- trigonal NbGa3WO10 (P321, trigonal): ML-r2SCAN predicted band gap 3.09 eV
- triclinic P25H32Ge2O7 (P1, triclinic): ML-HSE06 predicted band gap 1.79 eV